1. I4/mmm Y2BiO2(101) on R-3m Ge4As2Te7(0001): ML-r2SCAN+rVV10 with HSE06 band edges (remark: this method failed a lab check) Schottky barrier to the conduction band 0.0 eV
2. NbS3 (P21/c), In on S's site: ML-r2SCAN+rVV10 with HSE06 band edges (remark: further charges may be stable) charge-state transition level (+/0) referenced to the VBM 0.5 eV
3. NbSrI$_7$ (P2$_1$/m, monoclinic): ML-r2SCAN (remark: without LO-TO splitting) highest optical phonon frequency at Γ 202 cm^-1
4. amorphous Si67Ca33 oxynitride with 40% N: ML-r2SCAN+rVV10 (remark: a learned potential made the glass) density 2.8 g/cm^3
5. Cu$_3$Rb$_3$SeO$_2$ (P$\bar{3}$m1, trigonal): ML-r2SCAN and r2SCAN+rVV10 high-frequency dielectric constant ε$_∞$ 3.6
6. monolayer ZrSe3 on TiC(100): ML-r2SCAN+rVV10 W$_{ad}$ (unrelaxed) 0.6 J/m2
7. SrSO4 (P6422): ML-r2SCAN high-frequency dielectric constant ε$_∞$ 2.3
8. P3$_1$21 GeO$_2$(10$\bar{1}$1) on a Pm$\bar{3}$m BaSnO$_3$(100) substrate: ML-r2SCAN+rVV10 (remark: this method failed a lab check) interfacial work of separation 1.8 J/m2
9. Pd$_9$TaY$_2$ (P4/mmm, tetragonal): ML-r2SCAN E$_{form}$ -0.8 eV/atom
10. Rh$_2$Ir$_2$Ag$_2$FeZr$_5$ (R32, rhombohedral): ML-r2SCAN, from the Fermi surface direction-averaged plasma frequency 2.8 eV
11. LiIr8 (I4/mmm): ML-PBEsol + SOC ρ(300 K) 24 μΩ-cm
12. bismuth oxyfluoride (P4/nmm, tetragonal), oxygen self-interstitial: ML-HSE06 (remark: further charges may be stable) charge-state transition level (0/−) referenced to the VBM 1.8 eV